Estimates for ideal, clean interfaces

{"formula": "WB(112)/TiC(100)", "xc": "ML-r²SCAN+rVV10", "work per unit area to separate the interface into two free surfaces [J m⁻²]": 3.62}
{"formula": "I222 Ag2BaSnS4(100) on I-42d AgInSe2(101)", "xc": "ML-r²SCAN+rVV10", "work per unit area to separate the interface into two free surfaces [J m⁻²]": 0.58}
{"formula": "P21/m ZrTe3(10-1) on Fd-3m LaNi2(100)", "xc": "ML-r²SCAN+rVV10", "work per unit area to separate the interface into two free surfaces [J m⁻²]": 2.35}
{"formula": "P4/mmm NbIr(101) on I-42d SiO2(001)", "xc": "ML-r²SCAN+rVV10", "remark": "this method failed a lab check: work of separation", "work per unit area to separate the interface into two free surfaces [J m⁻²]": 2.73}